Estimates for ideal, clean interfaces

hexagonal NbAu2(10-11)/tetragonal W5Si3(101) by estimated r²SCAN+rVV10 → W_sep 3.43 J m-2
c-BN(110)/monoclinic As2Se3(010) by estimated r²SCAN+rVV10 → W_sep 0.34 J m-2